formula	space group	theory	electron effective mass [electron masses]
francium iron chloride FrFe2Cl7	P2/c, No. 13	ML-r2SCAN+U+rVV10	36
Ba2HfSi3O10	P21	ML-r2SCAN	0.51
Ag3VF6	P21/c	ML-r2SCAN+U	0.81
CdHfN2	R-3m	ML-r2SCAN	0.52
SiAs4O12	P2_1/c, No. 14	ML-r2SCAN+U	0.46
strontium rhenium platinum oxide Sr19Re6Pt3O46	C2/m, No. 12	ML-r2SCAN	1.94
silver zinc iridium oxide AgZn2IrO6	P2_1/c, No. 14	ML-r2SCAN	2.60
rubidium thorium vanadium oxide RbThV2O7	P4/mmm, No. 123	ML-r2SCAN	3.2
C13H8N2OSn	C2, No. 5	ML-r2SCAN+rVV10	4.8
barium rhenium sulfide Ba2Re6S11	P3m1, No. 156	ML-r2SCAN	3.5
SrAlWO5	C2/c	ML-r2SCAN+U	2.29
C18H26Sb4O10Se2	P-1, No. 2	ML-r2SCAN+rVV10	2.9